# Properties predicted by machine learning for materials that may not exist (not first-principles results)

With ML-r²SCAN, we obtain for the (010) surface of Rb2HfO3 (Pnma) an E_vac − E_VBM of 3.45 eV.

Calculations on the (100) surface of Fe2Si2O7 (C2/m) (from the bulk band edges) with ML-HSE yield an E_vac − E_VBM of 9.47 eV.

Calculations on Ti₅IrP₃ (P321, trigonal) with ML-GGA-PBEsol yield a formation energy per atom of -1.18 eV per atom.

Calculations on Pbcm CaNb2O4(100) on P-4m2 InGaAs2(100) [zincblende (110)] with ML-r2SCAN+rVV10 with HSE06 band edges yield a VBO (CaNb₂O₄ − InGaAs₂) of 0.37 eV.

With ML-r²SCAN, we obtain for Y2P4O13 (C2/c) (remark: without LO-TO splitting) a top zone-centre optical mode of 1300 cm-1.

With ML-r²SCAN, we obtain for C in Ni at 700 K a Gibbs energy of GB segregation of -0.80 eV.

Calculations on an amorphous SiO₂/HfO₂ stack with an oxide layer whose cations are 50% phosphorus and 50% polonium with ML-r²SCAN (remark: a learned potential made the glass; this method failed a lab check; the HfO2 is largely crystalline) yield a change in threshold voltage of -1.020 V.

With an ML model of the study of adsorption in HSE06+D4 (starting from r2SCAN's structures), we obtain for the (10-10) Ti₅ZnGe₃ surface (P6₃/mcm, hexagonal) an E_ads(H) from HSE06+D4 of -1.28 eV.